Approximate values: calculated results with some random noise added.

Applied to S on Si's site next to a vacancy of Si in diamond cubic Si (Fd-3m), approximate HSE06 gives the binding energy (positive if they attract) (Fermi level at the valence band's top) as 1.6 eV.
Entry for silicon (111) contacted by ZrCu5 (remark: this method failed its lab check): approximate r2SCAN with HSE06 band edges hole barrier = about 0.68 eV.
Modelling the B_Si-F_i associate in 4H-silicon carbide (remark: B_Si–F_i can rearrange into a lower defect) with approximate HSE06, one finds that the binding energy (positive if they attract) (between neutral defects) is 3.5 eV.
Q: What is the approximate HSE06 binding energy (positive if they attract) (between neutral defects) for O on N's site next to interstitial F in wurtzite GaN (P63mc) (remark: F_i can rearrange into a lower defect)? A: 4.1 eV.
In this work, the valence offset (film less substrate) for the alumina (100) (C2/m)/calcium zirconate (010) (Pnma) interface at the approximate r2SCAN+rVV10 with HSE06 band edges level is -0.11 eV.
Result for crystalline Ta3NbN4 in contact with a-Al2O3, interfacial oxygen 4.5 nm⁻² (remark: a learned potential made the glass), approximate r²SCAN level, unrelaxed work of separation: about 4.0 J/m².
For a system consisting of wide sample 5 of Si0.5Ge0.5 contacted by amorphous Ti0.50(Si,Ge)0.50 with S substituted for Si at site 4 of plane 5 (coordination: 4 Si), the approximate HSE06 (VASP, unrelaxed) shift of the electron barrier is -0.85 eV.
Q: What is the approximate r2SCAN+rVV10 with HSE06 band edges valence offset (film less substrate) for I-42d SiO2(001) on Cmcm TlI(111)? A: -3.36 eV.
The approximate r²SCAN data give the upper bound on the migration barrier (in all three dimensions) for B_i diffusion in α-quartz silica (q = +3) as 1.4 eV.
Approximate r²SCAN predicts the binding energy (positive if they attract) (N_O(-1) + N_O(-1) → N_O–N_O(-2)) for the N_O-N_O associate in monoclinic InGaZnO4 (IGZO) (P2/m, monoclinic, chemically ordered alloy) to be -0.13 eV.
The approximate HSE06 prediction for the migration barrier (in all three dimensions) of Ar_i diffusion in zinc-blende boron arsenide (q = 0) is 1.7 eV.
Our approximate r2SCAN+rVV10 with HSE06 band edges estimate of the electron barrier from the lower sheet into the upper for a WSTe/MoTeS van der Waals heterostructure (remark: unreliable, as it has next to no gap) is 0.7 eV.
[approximate PBE0] The binding energy (positive if they attract) (C_N(-1) + N_O(-1) → C_N–N_O(-2)) for C on N's site next to N on O's site in Si2N2O (Cmc21) is -0.7 eV.
Based on approximate r²SCAN, the migration barrier (along [0 1 0]) for the Mo–vacancy pair moving on the Ni sublattice in orthorhombic nickel monosilicide is estimated at 2.8 eV.
According to approximate r2SCAN+rVV10 with HSE06 band edges, the valence offset (film less substrate) for the hafnium triselenide (10-1) (P2_1/m)/Mg3P2O8 (011) (P2_1/c) interface equals about 3.4 eV.
Going by approximate HSE06, the binding energy (positive if they attract) (Fermi level at the conduction band's bottom) for the Mg_Al-Ti_Al associate in corundum (aluminum oxide) should be about -0.7 eV.
Evaluating the lowest energy found relative to the nearest pair (charge -1, 4.31 Å apart) for the V_In-V_O associate in cubic indium(III) oxide with approximate r²SCAN gives about 1.4 eV.
